Estimated by a model fitted to DFT

Formula, System, Theory, Migration energy [eV]
rutile GeO2, N substituting O and migrating via a O vacancy carrying total charge -1, ML-estimated HSE06, 3.83